Estimated by a model fitted to DFT

compound & method & remark & ideal work of separation [J/m²] \\
\hline
hexagonal BaNiO3(10-10) on a hexagonal Al5C3N(0001) substrate & ML-estimated r²SCAN+rVV10 & - & 0.83 \\
interface between Rh(001) and N-terminated antiperovskite-type Ti3AlN(001) & ML-estimated r²SCAN+rVV10 & this method has passed no lab check, and failed one on pairs that react & 4.73 \\